Ca2PdZn3Ga4 in P-4m2 by ML-r2SCAN meta-GGA → interband ε2 (1 eV) 28.4
NiCu2Si in #225 by ML-r2SCAN meta-GGA → interband ε2 (1 eV) 4.05